Estimated by a model fitted to DFT

{"formula": "monoclinic HfO2", "case": "(Na_Hf–H_i) defect complex", "xc": "surrogate HSE06", "binding energy (positive if they attract) (Na_Hf(-3) + H_i(+1) → Na_Hf–H_i(-2)) [eV]": 1.38}
{"formula": "4H-SiC", "case": "(B_C–Mn_Si) defect complex", "xc": "ML-estimated HSE06", "binding energy (positive if they attract) (B_C(-1) + Mn_Si(0) → B_C–Mn_Si(-1)) [eV]": 0.23}
{"formula": "rutile GeO2", "case": "Mo hopping between interstitial positions, doubly positive", "xc": "ML-estimated HSE06", "migration barrier [eV]": 1.57}
{"formula": "2H-MoS2", "sg": "P63/mmc", "case": "Zr on Mo's site next to a vacancy of Mo", "xc": "estimated HSE06", "binding energy (positive if they attract) (Zr_Mo(-2) + v_Mo(0) + 2 h⁺ → Zr_Mo–v_Mo(0)) [eV]": 1.1}
{"formula": "BN", "sg": "F-43m", "case": "Pt migration by the interstitial mechanism, zinc-blende, charge +2", "xc": "ML-predicted r2SCAN", "migration barrier [eV]": 2.47}
{"formula": "GaN", "case": "(As_N–Ba_Ga) defect complex", "xc": "surrogate HSE06", "binding energy (positive if they attract) (As_N(0) + Ba_Ga(-1) → As_N–Ba_Ga(-1)) [eV]": -0.19}
{"formula": "GaAs", "sg": "F-43m", "case": "W migration by the interstitial mechanism, zinc-blende, charge +2", "xc": "estimated r2SCAN", "migration barrier [eV]": 1.37}
{"formula": "rutile TiO2", "sg": "P42/mnm", "case": "(C_Ti–Na_i) defect complex", "xc": "ML-estimated HSE06", "binding energy (positive if they attract) (C_Ti(+1) + Na_i(+1) → C_Ti–Na_i(+2)) [eV]": 0.48}
{"formula": "cubic Y2O3", "sg": "Ia-3", "case": "Be on Y's site next to a vacancy of O", "xc": "surrogate HSE06", "binding energy (positive if they attract) (Be_Y(-2) + v_O(-1) → Be_Y–v_O(-3)) [eV]": 0.49}
{"formula": "θ-Al2O3", "sg": "C2/m", "case": "Cu on Al's site next to interstitial Cr", "xc": "estimated HSE06", "remark": "shallow levels aren't counted", "transition level above valence band (+2/+1) [eV]": 1.26}
{"formula": "m-ZrO2", "case": "(Ca_Zr–In_Zr) defect complex", "xc": "ML-HSE06", "binding energy (positive if they attract) (Ca_Zr(0) + In_Zr(-1) → Ca_Zr–In_Zr(-1)) [eV]": 0.57}
{"formula": "Si", "case": "Au hopping between interstitial positions, net charge 0", "xc": "surrogate r2SCAN", "migration barrier [eV]": 0.33}
{"formula": "ZnO", "case": "vacancy-assisted diffusion of substitutional I on O sites, triply positive", "xc": "ML-HSE06", "migration barrier [eV]": 2.2}
{"formula": "monoclinic InGaZnO4", "sg": "P2/m", "case": "(Al_In–Sn_Zn) defect complex, an ordered alloy", "xc": "estimated HSE06", "binding energy (positive if they attract) (Fermi level at the valence band's top) [eV]": 0.01}
{"formula": "tetragonal SrTiO3", "case": "As hopping between interstitial positions, net charge +5", "xc": "estimated r2SCAN", "migration barrier [eV]": 2.42}
{"formula": "Ge", "case": "(Bi_Ge–Te_Ge) defect complex", "xc": "surrogate HSE06", "binding energy (positive if they attract) (Bi_Ge(+1) + Te_Ge(+2) + 2 e⁻ → Bi_Ge–Te_Ge(+1)) [eV]": 0.33}